Estimates, from a fitted model

# ML-estimated mean atomic volume [Å³/atom]; ML-estimated incompressibility [GPa]; ML-estimated Debye temperature [K]
Ce0.37Y1.63Fe4Ge3O3 | 14.22 128 390
CeSiAg | 22.5 76 270
K4Rb2Fe2O5 | 20.3 38.2 250
Lu2Sn2O5 | 15.97 74 280
Cs2FeSe2 | 35.7 18.3 130
ZrGa3H8TeBr6 | 21.9 10.8 150
MgV3O4 | 9.60 179 650
CoP2H4O8 | 9.93 48.6 480